# Properties predicted by machine learning for known or invented materials

ML-r2SCAN with HSE06 band edges predicts that Y on Pb's site in Ca2Pb in Pnma (in the growth that favours it most) (remark: further charges may be stable) has a formation energy with Fermi level in mid gap of 1.61 eV.
an ML model of the study of a defect (r2SCAN+rVV10, against HSE06's band edges) gives S vacancy in Ag2SnTe2S in Cmc21 (remark: further charges may be stable) a defect's formation energy in mid-gap, under the growth that favours it of 0.93 eV.
ML-r2SCAN with HSE06 band edges gives F(S) in MgMo3S4 in #2 (in the growth regime where the defect forms most readily) (remark: further charges may be stable) a formation energy with Fermi level in mid gap of 1.62 eV.
an ML model of the study of a defect (r2SCAN, against HSE06's band edges) predicts that Ge(V) in Mg3V2O8 in #64 (remark: further charges may be stable) has a defect's formation energy in mid-gap, under the growth that favours it of 0.99 eV.
ML-r2SCAN+rVV10 with HSE06 band edges gives P on Na's site in Na2HgS2 in Pbca (in the growth that favours it most) (remark: further charges may be stable) a formation energy with Fermi level in mid gap of 2.02 eV.
ML-r2SCAN with HSE06 band edges gives O(Te) in IrSbTe in #198 (in the growth regime where the defect forms most readily) (remark: further charges may be stable) a formation energy with Fermi level in mid gap of 2.44 eV.
ML-r2SCAN+rVV10 with HSE06 band edges predicts that Ba(Sb) in BaSb in #166 (in the growth regime where the defect forms most readily) (remark: further charges may be stable) has a formation energy with Fermi level in mid gap of 2.28 eV.
ML-r2SCAN+rVV10 with HSE06 band edges gives H(i) in Ca2MgAs2 in #36 (in the growth regime where the defect forms most readily) (remark: further charges may be stable) a formation energy with Fermi level in mid gap of 1.37 eV.
ML-r2SCAN with HSE06 band edges gives As on Zn's site in ZnGeAs2 in I-42d (in the growth that favours it most) (remark: further charges may be stable) a formation energy with Fermi level in mid gap of 1.85 eV.
ML-r2SCAN with HSE06 band edges gives Al on Mg's site in Mg2SiO4 in Cmc21 (in the growth that favours it most) (remark: further charges may be stable) a formation energy with Fermi level in mid gap of 0.72 eV.
ML-r2SCAN with HSE06 band edges predicts that F on O's site in Ba2HfO4 in Pbam (in the growth that favours it most) (remark: further charges may be stable) has a formation energy with Fermi level in mid gap of -1.07 eV.
ML-r2SCAN with HSE06 band edges gives V(Be) in Cd3BeS4 in #215 (in the growth regime where the defect forms most readily) (remark: further charges may be stable) a formation energy with Fermi level in mid gap of 1.72 eV.
ML-r2SCAN with HSE06 band edges gives Li on Ca's site in Ca2VO4Br in Pbcm (in the growth that favours it most) (remark: further charges may be stable) a formation energy with Fermi level in mid gap of 0.75 eV.
ML-r2SCAN+rVV10 with HSE06 band edges predicts that Sn(Ge) in Sn2GeAs4 in #121 (in the growth regime where the defect forms most readily) (remark: further charges may be stable) has a formation energy with Fermi level in mid gap of 0.02 eV.
ML-r2SCAN with HSE06 band edges predicts that Li(i) in MgMoO4 in #13 (in the growth regime where the defect forms most readily) (remark: further charges may be stable) has a formation energy with Fermi level in mid gap of -0.61 eV.
ML-r2SCAN with HSE06 band edges predicts that V(Se) in Ca3SeTe2 in #164 (in the growth regime where the defect forms most readily) (remark: further charges may be stable) has a formation energy with Fermi level in mid gap of -0.29 eV.
ML-r2SCAN+rVV10 with HSE06 band edges predicts that V(In) in In2AlAsP2 in #36 (in the growth regime where the defect forms most readily) (remark: further charges may be stable) has a formation energy with Fermi level in mid gap of 2.99 eV.
an ML model of the study of a defect (r2SCAN, against HSE06's band edges, with one trapped carrier's self-interaction removed) predicts that K vacancy in K2BeGeO4 in F-43m (remark: further charges may be stable) has a defect's formation energy in mid-gap, under the growth that favours it of -0.27 eV.
ML-r2SCAN with HSE06 band edges predicts that Sb(Mg) in Mg3B2N4 in #174 (in the growth regime where the defect forms most readily) (remark: further charges may be stable) has a formation energy with Fermi level in mid gap of 2.77 eV.
ML-r2SCAN with HSE06 band edges predicts that Pr(Ho) in HoPr2O4Br in #123 (in the growth regime where the defect forms most readily) (remark: further charges may be stable) has a formation energy with Fermi level in mid gap of 0.07 eV.
ML-r2SCAN with HSE06 band edges predicts that a Tb substitutional on In in AlIn₃P₄ in P4̄3m (defect formation energy minimized over growth conditions) (remark: further charges may be stable) has a formation energy with Fermi level in mid gap of 1.80 eV.
ML-r2SCAN with HSE06 band edges gives Ba vacancy in Ba2CoTeO6 in C2/m (in the growth that favours it most) (remark: further charges may be stable) a formation energy with Fermi level in mid gap of 1.25 eV.
an ML model of the study of a defect (r2SCAN, against HSE06's band edges) gives interstitial B in CoAs3 in Im-3 (remark: further charges may be stable) a defect's formation energy in mid-gap, under the growth that favours it of 3.64 eV.
an ML model of the study of a defect (r2SCAN+rVV10, against HSE06's band edges) predicts that H(i) in SiSe in #14 (remark: further charges may be stable) has a defect's formation energy in mid-gap, under the growth that favours it of 1.55 eV.
ML-r2SCAN+rVV10 with HSE06 band edges predicts that P(S) in CoIr2S4 in #227 (in the growth regime where the defect forms most readily) (remark: further charges may be stable) has a formation energy with Fermi level in mid gap of 0.97 eV.
an ML model of the study of a defect (r2SCAN+rVV10, against HSE06's band edges) predicts that Ge on As's site in Mg3As2 in P-3m1 (remark: further charges may be stable) has a defect's formation energy in mid-gap, under the growth that favours it of 0.51 eV.
ML-r2SCAN+rVV10 with HSE06 band edges gives Cs vacancy in CsFeBr4 in Pnma (in the growth that favours it most) (remark: further charges may be stable) a formation energy with Fermi level in mid gap of 0.97 eV.
ML-r2SCAN with HSE06 band edges predicts that N on O's site in ZrSiO4 in I41/a (in the growth that favours it most) (remark: further charges may be stable) has a formation energy with Fermi level in mid gap of 1.78 eV.
ML-r2SCAN with HSE06 band edges gives Pb(Bi) in BiCuW2O8 in #2 (in the growth regime where the defect forms most readily) (remark: further charges may be stable) a formation energy with Fermi level in mid gap of -0.36 eV.
ML-r2SCAN+rVV10 with HSE06 band edges predicts that As vacancy in Fr2AgAsBr6 in Fm-3m (in the growth that favours it most) (remark: further charges may be stable) has a formation energy with Fermi level in mid gap of 0.73 eV.
ML-r2SCAN with HSE06 band edges predicts that Ce on Fe's site in FeNbO4 in C2/c (in the growth that favours it most) (remark: further charges may be stable) has a formation energy with Fermi level in mid gap of 1.00 eV.
ML-r2SCAN+rVV10 with HSE06 band edges predicts that Ho(Pu) in Li3NpPu2Se6 in #12 (in the growth regime where the defect forms most readily) (remark: further charges may be stable) has a formation energy with Fermi level in mid gap of 0.19 eV.